TaNi6Ga (P63/mmc) | ML-r2SCAN | fraction of incident sunlight absorbed by an opaque specimen 37.5 %
Ni3Sb2Ru (I4/mmm) | ML-r²SCAN+rVV10 | fraction of incident sunlight absorbed by an opaque specimen 38.7 %
LaCrSi3 (P63/mmc) | ML-r2SCAN | fraction of incident sunlight absorbed by an opaque specimen 47.6 %
Ti3SiNi12 (P4/mmm) | ML-r2SCAN | fraction of incident sunlight absorbed by an opaque specimen 36.1 %